Estimates for ideal, clean interfaces

crystal, theory, remark, interfacial work of separation [J/m²]
P-3m1 La2O3(0001) on R-3m TlBiS2(0001), ML-predicted r2SCAN+rVV10, -, 0.32
P-3m1 Ta2C(01-11) on P63/mcm Ti5Si3(10-11), ML-predicted r2SCAN+rVV10, -, 3.79
SrHg(110)/Ca3BiN(110) junction, ML-predicted r2SCAN+rVV10, this method failed a lab check: work of separation, 1.05
PtSe2(0001)/SrMg2As2(0001) junction, ML-predicted r2SCAN+rVV10, this method failed a lab check: work of separation, 0.53
Ca(001)/LaOCl(001) (matlockite type) interface, ML-predicted r2SCAN+rVV10, this method failed a lab check: a work of adhesion's change between two substrates, 0.45
I-42d ZnCN2(110) on Pnnm RuAs2(001), ML-predicted r2SCAN+rVV10, -, 0.9
TiTc(110)/HfO2(010) (Pbca) junction, ML-predicted r2SCAN+rVV10, this method failed a lab check: work of separation, 2.69
Sn(101)/Nb(100) junction, ML-predicted r2SCAN+rVV10, -, 3.27